Sc2Si3N6 in R-3c, rhombohedral, neutral V(Si) center, in the silicon-rich limit / ML-DFT (r2SCAN) / defect formation energy: 8.1 eV
HgGa3As2Se2 in P-4m2, neutral Se vacancy, Se-rich / ML-DFT (r2SCAN) / defect formation energy: 1.8 eV
Al6F19 in P1, neutral Al vacancy, Al-rich / ML-DFT (r2SCAN) / defect formation energy: 16.4 eV
CaWO4 in Cmmm, orthorhombic, neutral V(O) center, in the oxygen-rich limit / ML-r2SCAN+U / defect formation energy: 5.1 eV
In5AgCa in P4/mmm, tetragonal, neutral V(Ca) center, in the calcium-rich limit / ML-DFT (r2SCAN) / defect formation energy: 2.0 eV
Al2LiNaTe4 in I-42m, tetragonal, neutral V(Te) center, in the tellurium-rich limit / ML-DFT (r2SCAN) / defect formation energy: 2.7 eV
IrMg2O4 in P4122, tetragonal, neutral V(Mg) center, in the magnesium-rich limit / ML-DFT (r2SCAN) / defect formation energy: 6.0 eV
CaBaN in P3m1, trigonal, neutral V(Ca) center, in the calcium-rich limit / ML-DFT (r2SCAN) / defect formation energy: 2.2 eV
Ba2GdO3 in P-3m1, neutral O vacancy, O-rich / ML-DFT (r2SCAN) / defect formation energy: 6.7 eV
Ag3Cs9Fr3Sb2Br12 in P-1, triclinic, neutral V(Br) center, in the bromine-rich limit / ML-r2SCAN+rVV10 / defect formation energy: 3.5 eV
Be3MgRbF9 in P-6c2, hexagonal, neutral V(Rb) center, in the rubidium-rich limit / ML-DFT (r2SCAN) / defect formation energy: 8.5 eV
Ga3Nb12Si in Pmmm, orthorhombic, neutral V(Si) center, in the silicon-rich limit / ML-DFT (r2SCAN) / defect formation energy: 3.9 eV
AgZn2AlTe4 in I-42m, neutral Ag vacancy, Ag-rich / ML-DFT (r2SCAN) / defect formation energy: 0.7 eV
In2Pd in Pa-3, cubic, neutral V(In) center, in the indium-rich limit / ML-DFT (r2SCAN) / defect formation energy: 1.5 eV
Co3CrAl2 in P63/mmc, hexagonal, neutral V(Co) center, in the cobalt-rich limit / ML-DFT (r2SCAN) / defect formation energy: 1.2 eV
C8H8O4W in Aea2, orthorhombic, neutral V(W) center, in the tungsten-rich limit / ML-DFT (r2SCAN) / defect formation energy: 4.7 eV